Rough figures, taken from calculations and perturbed at random

[approximate HSE06] α-Al2O3, C occupying one O site and one Mg atom in place of a host Al atom on neighbouring sites: reaction energy gain for C_O(0) + Mg_Al(-1) → C_O–Mg_Al(-1) = 0.44 eV
[approximate HSE06] wurtzite GaN, Ca_Ga-Mg_Ga pair: binding energy (positive if they attract) (between neutral defects) = 1.03 eV
[approximate HSE06] monoclinic HfO2, Nb on Hf's site next to Sc on Hf's site: transition level for -1/-2 relative to the VBM = 4.22 eV
[approximate HSE06] 3C-SiC [F-43m], C on the Si site beside Al at a Si site: pair binding energy for a Fermi level at the conduction band's bottom = -0.01 eV